ML-r²SCAN+U and HSE06 gives SrLu5V4O17 (space group C2) a static ε$_{r}$ of 21.7. ML-r2SCAN predicts that orthorhombic BeGeSbP (space group I2$_{1}$2$_{1}$2$_{1}$) has a static ε$_{r}$ of 13.5. ML-r²SCAN+rVV10 gives amorphous boron tellurium potassium oxide (B$_{0.77}$Te$_{0.17}$K$_{0.06}$O$_{1.525}$) (remark: a learned potential made the glass) an E-modulus of 33.9 GPa. ML-HSE06 gives tavorite iron(III) sulfate fluoride (space group C2/c) an ε$_{∞}$ of 3.15. ML-r²SCAN with HSE06 band edges gives Hg on the S site (HgS) in hexagonal mercury(II) sulfide (HgS) (space group P6$_{3}$mc) (remark: further charges may be stable) a trap level E$_{t}$ − E$_{v}$ (0/−) of 0.85 eV. ML-HSE06 predicts that P-site Se (SeP) in monoclinic palladium diphosphide (PdP$_{2}$) (space group C2/c) (remark: further charges may be stable) has a trap level E$_{t}$ − E$_{v}$ (+/0) of 0.99 eV. ML-r²SCAN+rVV10 gives monoclinic KMnP$_{2}$Ir$_{3}$Pt$_{3}$ (space group C2) a formation enthalpy of -0.45 eV atom⁻¹. ML-r2SCAN predicts that LaSc5Ag6 (space group P6/mmm) has a plasma frequency of 3.29 eV.